Rough figures, taken from calculations and perturbed at random.

With exchange and correlation described by approximate r2SCAN, the impurity energy in bulk germanium relative to bulk silicon for the Ge/Si(001) heterojunction with Mg on an interfacial Ge or Si site (1.69×10¹⁴ cm⁻²) is -0.97 eV.
Applied to Al on Hf's site next to Si on Hf's site in HfO2 (Pca21), approximate HSE06 gives the transition level ε(-1/-3) measured from the VBM as 4.81 eV.
System: the Mg₀.₃₁₂₅Hg₀.₆₈₇₅Se/zinc telluride heterojunction, pseudomorphic on CdSe(001); functional: approximate HSE06 + SOC; valence-band edge of Hg₀.₆₈₇₅Mg₀.₃₁₂₅Se above that of ZnTe: -0.23 eV.
At the approximate HSE06 level, the partition energy in Si₀.₅Ge₀.₅ relative to Si for Si₀.₅Ge₀.₅ on (110) Si with Tl substitution for either Ge or Si at the interface (1.19×10¹⁴ cm⁻²) (remark: the alloy is an ordered stand-in) is about -0.15 eV.
Q: What is the approximate HSE06 binding energy of the complex (neutral pair from neutral constituents, isolated defects minus complex) for a defect pair of a substitutional fluorine impurity at the oxygen site and a vacant oxygen site (FO–VO) in α-quartz silicon(IV) oxide (#154) (remark: the host may rearrange around F_O(0))? A: about 0.85 eV.
Q: What is the approximate PBE0 binding energy of the complex (W_Hf⁻¹ + Hᵢ⁻¹ ⇌ (W_Hf–Hᵢ)⁻², isolated defects minus complex) for a defect pair of a substitutional tungsten impurity at the hafnium site and a hydrogen interstitial (W_Hf–Hᵢ) in ordered Hf₀.₅Zr₀.₅O₂ (#7, atomically ordered alloy)? A: about 0.30 eV.
The approximate HSE06 result for the binding energy of the complex (neutral pair from neutral constituents, isolated defects minus complex) of a defect pair of a substitutional carbon impurity at the oxygen site and a vacant oxygen site (CO–VO) in o-hafnium dioxide (#29) is 3.4 eV.
At the approximate r2SCAN+rVV10 with HSE06 band edges level, the n-type Schottky barrier for the tetragonal Nb₅Te₄(110)/orthorhombic indium monosulfide (010) interface (remark: this method failed a lab check: a barrier's change between two metals on one substrate) is 0.6 eV.
The approximate r2SCAN (VASP, unrelaxed, k points: 4, spin orbit: False) bulk-to-site segregation energy for Sn for Ge in the film (site 1, with 1 Ti and 4 Ge as neighbours) at a contact of amorphous Ti0.33(Si,Ge)0.67 on Si0.5Ge0.5, sample 2 is -0.55 eV.
With approximate HSE06 + SOC, the conduction-band edge of Si₀.₄₆₈₇₅Ge₀.₅₃₁₂₅ above that of Si₀.₉₀₆₂₅Sn₀.₀₉₃₇₅ for Si0.90625Sn0.09375/Si0.46875Ge0.53125 on Si0.75Ge0.25(110) is 0.2 eV.
Going by approximate HSE06, the binding energy of the complex (n-type limit, E_F = E_c, isolated defects minus complex) for a defect pair of a substitutional phosphorus impurity at the silicon site and an oxygen interstitial (P_Si–Oᵢ) in β-trisilicon tetranitride (remark: the host may rearrange around P_Si–O_i(-3); some electrons of P_Si(-3) may be the host's own; the host may rearrange around O_i(-2)) should be about -1.3 eV.
For vacancy-assisted diffusion of substitutional beryllium on zinc sites in zinc-blende ZnSe (2- charge state), approximate r2SCAN gives the highest TS energy among impurity hops as about 1.86 eV.
The value we adopt for the approximate HSE06 E(impurity at interface) − E(impurity in bulk Si) of carbon occupying the silicon site at the interface of GaP grown on (001)-oriented silicon (1.69×10¹⁴ cm⁻²) is -0.4 eV.
Approximate r2SCAN | the Rh(Nb) alloy at 650 K | minimum segregation energy | about -0.23 eV
